Approximate values from a learned model for known or invented materials.

* R-3m CuAlO2(01-12) on Fm-3m NaBr(110): ML-r2SCAN+rVV10 (remark: this method failed a lab check) ideal work of separation 0.41 J/m²
* Gd6TiSiHg3PdRh6 (R-3m): ML-r2SCAN+rVV10 shear modulus 32.6 GPa
* monoclinic Ta2Se3(10-1)/rhombohedral KNdS2(10-14) interface: ML-r2SCAN+rVV10 (remark: this method failed a lab check) ideal work of separation 0.42 J/m²
* ordered Cd0.5Zn0.5Te (R3m, No. 160), Sb_Te: ML-HSE06 (remark: further charges may be stable) (0/-1) thermodynamic transition level above the valence band edge 0.33 eV
* HfPr2S5(1 0 2) (Pnma, No. 62): ML-r²SCAN (remark: 4f levels left out) ionization energy 5.43 eV
* Se4SnSr2 (P21/m, No. 11), temperature: 300: ML-r2SCAN+rVV10 Tr(κL)/3 of the isotopically pure material at 300 K (BTE, r2SCAN functional) 0.61 W/(m K)
* GeSc2Te4 (C2/m, No. 12), Y_Sc: ML-r2SCAN+rVV10 with HSE06 band edges (remark: further charges may be stable) (+1/0) thermodynamic transition level above the valence band edge 0.01 eV
* OSr2Tl3 (Pbam, No. 55): ML-r2SCAN+rVV10 shear modulus 20.4 GPa
* amorphous In74Zn17W9 oxide: ML-r2SCAN+rVV10 (remark: a learned potential made the glass) elastic modulus (E) 100 GPa
* MgN2SrZn (P3m1, No. 156): ML-r²SCAN total (electronic + ionic) dielectric constant 16.9
* Au3Ir8Pt(0 0 1) (P4/n, No. 85): an ML model of the study of adsorption in HSE06+D4 (starting from r2SCAN's structures) ΔE_ads(CO) at the HSE06-D4 level -0.95 eV
* Sr solute in Pt at 600 K: ML-r²SCAN ΔG_seg at grain boundaries -1.50 eV
* Cu2NiZr3(0 1 0) (Cmmm, No. 65): ML-RPBE RPBE ΔE_ads(*N) -2.26 eV
* film of cubic KBr(100) on tetragonal ZnGeAs2(110): ML-r2SCAN+rVV10 with HSE06 band edges VBO (KBr relative to ZnGeAs2) -2.09 eV
* amorphous Al58Si42 oxide: ML-r²SCAN (remark: a learned potential made the glass) predicted Eg (with band tails) 4.48 eV
* Tb4AgSn12Pt4Au2 (R-3m): ML-r2SCAN, quasi-harmonic to first order direction-averaged linear expansion coefficient αL(300 K) computed with the r2SCAN functional 13.1 ppm/°C